| Formula | Functional | Specific interfacial energy [J m-2] |
|---|---|---|
| film of LaZn5 on AlSb(110) | ML-r2SCAN | 0.37 |